Crystal; Space group; Theory; Modulus of rigidity (G) [GPa]
Ru₇Pd₃; P4/mmm; ML-r2SCAN; 138